This document contains no calculations or measurements, only machine-learned estimates of what each named method would give. Some random noise has been added.

The total vacancy-dopant binding energy that estimated HSE06 assigns to a vacancy decorated with three S and one In on adjacent substitutional sites in germanium (remark: all defects neutral) is about 6.72 eV.
We report the estimated HSE06 defect-defect binding energy for a complex of a single Cu atom replacing Al and Te occupying one As site at nearest-neighbour separation in zinc-blende AlAs (remark: all defects neutral) as about 2.23 eV.
Question: For HfO2(110) (polar orthorhombic hafnia structure) coated with Cd(0001), with an amount of B equivalent to 0.80 ML at the boundary (remark: this method failed a lab check: a work of adhesion's change between two substrates), what is the interfacial work of separation in estimated r2SCAN+rVV10? Answer: 1.36 J/m2.
We report the estimated HSE06 interstitial trapping energy for an extra Zr atom between lattice sites bound to a monovacancy with one Ga substituted in its first shell in Si (remark: all defects neutral) as 2.9 eV.
The minimum segregation energy (interface minus semiconductor interior, at the most favourable site) for the NbGe2/Ge(110) interface with Ti at an interstitial site (remark: an idealized interface), according to estimated r2SCAN, is -2.9 eV.
In estimated HSE06, the neutral-state binding energy associated with the nearest-neighbour pair of F on the Si sublattice and substitutional La on the Si site in SiGe is about 2.62 eV.
Estimated r2SCAN bulk-to-interface segregation energy for an interstitial Cl atom in the interfacial region of NiAl (CsCl type)/Si(110) (remark: an idealized interface): -2.22 eV.
For monolayer MoSe2 containing an extra Ni atom on the monolayer and Bi occupying one Se site as nearest neighbours, the neutral-pair binding energy at the estimated HSE06 level of theory is 1.5 eV.
In the case of the 1NN complex of the P-on-Mo substitution with one Zr atom adsorbed on the sheet in monolayer MoTe2, the pair stabilization energy (energy saved by combining two neutral defects into a neutral complex) from estimated HSE06 is 3.9 eV.
In the estimated r2SCAN description of an interface holding a sheet density of 1.1e15 S atoms per cm² between Rh(001) and lithium niobate-type LiNbO3(11-20) (remark: not checked against measurements), the relaxed interfacial work of separation is 0.0 J/m².
Going by estimated r2SCAN+rVV10, the relaxed separation work for an interface holding 9.6 atoms/nm² of F between Sn(100) and GaN(10-10) (wurtzite structure) (remark: this method failed its lab check) should be 1.6 J/m2.
In this work, the work of separation for the Zr(0001)/La2O3(0001) (A-type sesquioxide structure) interface with 12.2 N atoms per square nanometre (remark: not checked against measurements) at the estimated r2SCAN level is about 1.04 J/m2.
Using estimated HSE06, we find that the pair stabilization energy (energy saved by combining two neutral defects into a neutral complex) for the 1NN complex of F substituting for O with a single B atom replacing Y in bixbyite Y2O3 is about 1.6 eV.
Within estimated r2SCAN+rVV10, the relaxed separation work for Pd(111) on rock salt-type TiN(110) with 9.1 atoms of H per square nanometre where the two meet (remark: this method has passed no lab check, and failed one on pairs that react) comes to 2.4 J/m².
System: Cr occupying one Mo site next to an adsorbed Zn atom in monolayer MoSe2; functional: estimated HSE06; binding energy (cost of moving the two defects far apart, all species neutral): 1.3 eV.
Estimated HSE06 puts the pair dissociation energy (energy needed to split the neutral pair into isolated neutral defects) for the Hf_i defect adjacent to a single Nb interstitial in 4H-SiC at 3.1 eV.
Within estimated r2SCAN, the work of adhesion (energy per area to part the interface into relaxed surfaces, leaving the impurity where the energy is lower) for the interface between V(110) and V-ended V2AlC(0001) (211 MAX structure) containing a sheet density of 1.1e15 Cl atoms per cm² (remark: not checked against measurements) comes to about 0.9 J/m2.
For reference, the estimated HSE06 defect-pair binding energy (all species neutral, positive for attraction) for Cd on the Si sublattice as a nearest neighbour of a single Pt atom replacing Si in SiGe is 0.23 eV.
